{"formula": "crystalline V3Nb–ZrO2 interface, interfacial oxygen 4.5 nm⁻²", "xc": "ML-r²SCAN", "remark": "a learned potential made the glass", "unrelaxed Wad [J/m^2]": 3.60}
{"formula": "plutonium cobalt silicide PuCo2Si2", "sg": "I4/mmm, no. 139", "xc": "ML-r²SCAN", "ΔEf [eV/atom]": -0.64}
{"formula": "MoPt2Si3/AlN (000-1) Schottky contact", "xc": "ML-r²SCAN", "interface energy per unit area [J/m^2]": 1.70}
{"formula": "amorphous Zr51Hf49 oxynitride with 15% N", "xc": "ML-r²SCAN+rVV10", "remark": "a learned potential made the glass", "Young's modulus E [GPa]": 150}
{"formula": "amorphous Si0.7Mg0.17Ti0.13O1.26N0.38", "xc": "an ML model of a learned potential", "ρ [g/cm^3]": 2.67}
{"formula": "Ti3Sb/β-Ga2O3 (100) Schottky contact", "xc": "ML-r²SCAN", "interface energy per unit area [J/m^2]": -3.35}
{"formula": "Sn3PTe2", "sg": "P-3m1", "xc": "ML-r²SCAN+rVV10", "ΔEf [eV/atom]": -0.14}
{"formula": "rubidium mercury oxide Rb2HgO2", "sg": "I4/mmm, no. 139", "xc": "ML-r²SCAN", "r2SCAN electronic dielectric constant": 2.96}
{"formula": "yttrium cobalt silicide Y2CoSi2", "sg": "C2/m, no. 12", "xc": "ML-HSE06", "predicted energy band gap [eV]": 0.00}
{"formula": "AcAlSe3", "sg": "Cmc21", "xc": "ML-r²SCAN+rVV10", "remark": "without LO-TO splitting", "ω_max(Γ) [cm-1]": 399}
{"formula": "Ra3ThTiAgP2S13", "sg": "P2_1, no. 4", "xc": "ML-r²SCAN+rVV10", "effective mass of electrons [m0]": 4.6}
{"formula": "ordered Mg2.5Cd1.5B2S7", "sg": "Pm, no. 6", "xc": "ML-r²SCAN and r²SCAN+rVV10", "optical dielectric constant": 4.56}
{"formula": "alpha-aluminium arsenate", "case": "substitutional F impurity at the O site", "xc": "ML-HSE06", "remark": "further charges may be stable", "trap level Et − Ev (-/0) [eV]": 3.82}
{"formula": "double-layer B2S2Ge9", "xc": "ML-r²SCAN+rVV10", "remark": "this method failed a lab check", "work of separation W_sep [J/m^2]": 0.342}
{"formula": "NaInS2 (10-14) [R-3m]/AlGaAs2 (112) [P-4m2] [zincblende (110)] heterojunction", "xc": "ML-r²SCAN+rVV10 with HSE06 band edges", "valence band step from the substrate to the film [eV]": -1.90}
{"formula": "intermetallic BaPd3Zn2 (10-11)", "sg": "P6/mmm, no. 191", "xc": "ML-r²SCAN", "vacuum work function [eV]": 3.48}
{"formula": "silver iridium telluride AgIr2Te3", "sg": "P2_1, no. 4", "case": "(001) facet", "xc": "ML-BEEF-vdW, on RPBE's structures", "energy of adsorption Ead of hydrogen at the BEEF-vdW level [eV]": -0.30}
{"formula": "magnesium iron oxide MgFe3O4", "sg": "Pmn2_1, no. 31", "case": "(010) facet, from the bulk band edges", "xc": "ML-HSE06", "IP [eV]": 4.88}
{"formula": "platinum scandium fluoride PtScF7", "sg": "P2_1/c, no. 14", "xc": "ML-r²SCAN", "ΔEf [eV/atom]": -2.74}
{"formula": "amorphous Ti13As54Te8Se25 (at.%)", "xc": "ML-r²SCAN", "remark": "a learned potential made the glass", "low-frequency dielectric constant": 17.3}
{"formula": "K3Sr2Ca2U2Ag3O12", "sg": "C2/m, no. 12", "xc": "ML-r²SCAN", "effective mass of holes [m0]": 16.1}
{"formula": "strontium indium germanide Sr4In5Ge2", "sg": "P2/m, no. 10", "case": "(120) facet", "xc": "ML-r²SCAN", "vacuum work function [eV]": 3.32}
{"formula": "amorphous Ge30As19Te51 (at.%)", "xc": "ML-r²SCAN with HSE06's shift", "remark": "a learned potential made the glass; this method failed a lab check", "predicted E_Tauc [eV]": 0.56}
{"formula": "intermetallic CaPtIn", "sg": "Pnma, no. 62", "xc": "ML-r²SCAN+rVV10", "predicted energy band gap [eV]": 0.00}